| formula | space group | case | functional | vacuum work function [eV] |
|---|---|---|---|---|
| Fe3Ir | Pm-3n | (210) slab | ML-r2SCAN | 4.46 |
| CaCrAl4Si2 | P4/mmm | (001) slab | ML-r2SCAN | 2.86 |
| CaCo2B2Ir6Pt | P4/nmm | (112) slab | ML-r2SCAN | 4.65 |
| TiW5 | Cmmm | (133) slab | ML-r2SCAN | 4.27 |
| Zr14N19 | Cmcm | (130) slab | ML-r2SCAN | 3.77 |
| LaYMg17 | R3m | (11-23) slab | ML-r2SCAN | 3.64 |
| Ag3ClF5 | C2/m | (001) slab | ML-r2SCAN | 6.68 |
| Hf4TiC5 | I4/m | (100) surface | ML-r2SCAN | 4.13 |
| Ti2Si3As | Cmcm | (010) slab | ML-r²SCAN+rVV10 | 4.98 |
| ScNb3C3 | Cmcm | (130) slab | ML-PBEsol | 3.83 |
| Co3Ni13 | Im-3m | (310) surface | ML-r²SCAN+rVV10 | 4.70 |
| Ti3Zn3In6Pd4 | R-3 | (12-32) slab | ML-r2SCAN | 4.27 |